Estimates for ideal, clean interfaces

1. P63/mmc vanadium aluminum carbide (0001)/P-3m1 AgScSe2(10-10) interface: surrogate r²SCAN+rVV10 (remark: this method failed a lab check: work of separation) work of separation 2.79 J/m²
2. Fm-3m gold(111)/Cmcm hafnium disilicide (021) interface: surrogate r²SCAN+rVV10 work of separation 2.37 J/m²
3. Fm-3m potassium oxide (111)/R-3m Bi4Te3(10-14) interface: surrogate r²SCAN+rVV10 work of separation 0.35 J/m²
4. P6222 niobium disilicide (0001)/Fm-3m silver bromide (111) interface: surrogate r²SCAN+rVV10 (remark: this method failed a lab check: work of separation) work of separation 1.36 J/m²
5. P21/c Pd7Se2(001)/P4/mmm MnIr(112) interface: surrogate r²SCAN+rVV10 work of separation 3.55 J/m²
6. Fm-3m sodium telluride (111)/Cmcm Ca3VN3(010) interface: surrogate r²SCAN+rVV10 work of separation 0.79 J/m²
7. R-3m RbLuO2(10-14)/Fm-3m germanium telluride (111) interface: surrogate r²SCAN+rVV10 work of separation 0.8 J/m²
8. Pm-3m ScRh3(110)/F-43m silicon carbide (110) interface: surrogate r²SCAN+rVV10 (remark: this method failed a lab check: work of separation) work of separation 3.79 J/m²
9. Fm-3m strontium sulfide (100)/P63/m silicon nitride (10-10) interface: surrogate r²SCAN+rVV10 work of separation 1.36 J/m²
10. I4/mmm In(001) on R-3m LaCuO2(01-12): surrogate r²SCAN+rVV10 (remark: this method failed a lab check: work of separation) work of separation 0.71 J/m²
11. P4/mmm Ba2Nb5O9(001)/P4/nmm BaZrN2(001) interface: surrogate r²SCAN+rVV10 (remark: this method failed a lab check: work of separation) work of separation 2.76 J/m²
12. P63/mmc boron nitride (0001)/P-3m1 CaCd2As2(0001) interface: surrogate r²SCAN+rVV10 work of separation 0.34 J/m²
13. R-3m RbErS2(10-14)/I-42d CuBSe2(110) interface: surrogate r²SCAN+rVV10 work of separation 0.42 J/m²
14. P4/mmm TaRu(110)/Fm-3m lead selenide (100) interface: surrogate r²SCAN+rVV10 (remark: this method failed a lab check: work of separation) work of separation 2.14 J/m²
15. R-3m strontium uranate (01-12)/R-3m yttrium oxyfluoride (0001) interface: surrogate r²SCAN+rVV10 work of separation 1.12 J/m²
16. Pnma Ni2Ge(100) on Pm-3m PbTiO3(110): surrogate r²SCAN+rVV10 (remark: this method failed a lab check: work of separation) work of separation 1.28 J/m²
17. Pm-3m ZrRu(111) on I4/mmm Pt2Si(100): surrogate r²SCAN+rVV10 work of separation 4.1 J/m²
18. Pm-3m SrTl(111)/P-6m2 tungsten carbide (11-20) interface: surrogate r²SCAN+rVV10 work of separation 2.53 J/m²
19. I4/mmm Gd2BiO2(001)/Im-3m tantalum(100) interface: surrogate r²SCAN+rVV10 work of separation 3.21 J/m²
20. P4/mmm CoPt(101)/Pm-3m niobium monoxide (110) interface: surrogate r²SCAN+rVV10 work of separation 2.02 J/m²
21. Fm-3m gold(111)/P21/c barium orthotitanate (10-1) interface: surrogate r²SCAN+rVV10 (remark: this method failed a lab check: work of separation) work of separation 0.92 J/m²
22. Pmmn Ag3Sn(021) on R-3c Fe2O3(10-11): surrogate r²SCAN+rVV10 (remark: this method failed a lab check: work of separation) work of separation 1.28 J/m²
23. R-3m NaInSe2(10-14)/Fm-3m strontium chloride (110) interface: surrogate r²SCAN+rVV10 work of separation 0.38 J/m²
24. Pm-3m MgAg(100)/I4/mmm titanium trialuminide (101) interface: surrogate r²SCAN+rVV10 work of separation 2.53 J/m²
25. P4/mbm Nb3B2(111) on C2/m Y2Si2O7(010): surrogate r²SCAN+rVV10 (remark: this method failed a lab check: work of separation) work of separation 1.52 J/m²
26. P3121 IrGe4(10-11)/Fd-3m NdMg2(100) interface: surrogate r²SCAN+rVV10 work of separation 2.45 J/m²
27. P63/mmc hafnium(10-10)/I4/mcm pentatungsten trisilicide (100) interface: surrogate r²SCAN+rVV10 work of separation 3.6 J/m²
28. Pm-3m NdCd(110)/Pnnm indium monosulfide (010) interface: surrogate r²SCAN+rVV10 (remark: this method failed a lab check: work of separation) work of separation 1.97 J/m²
29. P2/c ScNbO4(010) on Pmc21 AlInN2(110) [wurtzite (10-10)]: surrogate r²SCAN+rVV10 work of separation 1.18 J/m²
30. Im-3m tantalum(110)/P4/mmm iron platinum (100) interface: surrogate r²SCAN+rVV10 work of separation 5.67 J/m²
31. I-4 Ni3P(110) on P63/mmc Re(0001): surrogate r²SCAN+rVV10 work of separation 3.81 J/m²
32. P42/mnm molybdenum dioxide (101)/P63/mmc hafnium(0001) interface: surrogate r²SCAN+rVV10 work of separation 4.44 J/m²